# Predictions of a model fitted to DFT for materials that may not exist (not first-principles results)

When RhBiGaAlCa4O10 in Cmc2_1 is calculated with ML-r2SCAN, the cohesive energy is 5.38 eV/atom.

When AgHgPO4 in Fdd2 is calculated with ML-r2SCAN, the cohesive energy is 3.96 eV/atom.

When Ca2OS in Pmn21 is calculated with ML-r2SCAN+rVV10, the cohesive energy is 5.35 eV/atom.

When Sc2Ga2O in Amm2 is calculated with ML-r2SCAN, the cohesive energy is 4.96 eV/atom.

We ran ML-r2SCAN+rVV10 on H3O4V in R3 and found that its cohesive energy is 4.62 eV/atom.

We ran ML-r2SCAN+rVV10 on Bi2Rb4Se5 in Cm and found that its cohesive energy is 3.00 eV/atom.

We ran ML-r2SCAN+rVV10 on Ga2RbKTe4 in P1 and found that its cohesive energy is 3.00 eV/atom.

When La4Ru2Zn3 in C2/m is calculated with ML-r2SCAN, the cohesive energy is 3.97 eV/atom.